triclinic K₂UAtCl₆ in P1, No. 1 by ML-HSE -> predicted electronic band gap 2.3 eV
MgCd4Te5 in I-4 by ML-HSE -> predicted electronic band gap 1.9 eV
monoclinic C₁₂HNF₁₀ in C2, No. 5 by ML-HSE -> predicted electronic band gap 3.6 eV
monoclinic AgPt₄O₈ in C2/m, No. 12 by ML-HSE -> predicted electronic band gap 0.3 eV
orthorhombic Rb₂HgSn in Cmcm, No. 63 by ML-HSEsol -> predicted electronic band gap 0.5 eV
monoclinic Y₃CS in C2/m, No. 12 by ML-GW (G0W0 from HSE06) -> predicted electronic band gap 0.2 eV
orthorhombic Sr₃B₆S₁₃ in Cmme, No. 67 by ML-HSE -> predicted electronic band gap 3.3 eV
monoclinic Ag₇Sr₄InGe₄S₁₆ in P2, No. 3 by ML-HSE -> predicted electronic band gap 1.5 eV
monoclinic InBiO₄ in P2₁, No. 4 by ML-GW (G0W0 from r2SCAN) -> predicted electronic band gap 1.0 eV
monoclinic C₁₂H₂₂IPSi in P2₁, No. 4 by ML-HSE -> predicted electronic band gap 4.7 eV
monoclinic HfZr₂Ti₃O₁₂ in Cc, No. 9 by ML-HSE -> predicted electronic band gap 4.7 eV
Na2Mo2O3(O2)4·4H2O in P-1 by ML-HSE -> predicted electronic band gap 4.1 eV